the Ca (111)/Ta₂O₅ (110) interface was studied in ML-r2SCAN+rVV10 with HSE06 band edges, where its n-SBH equals 0.53 eV.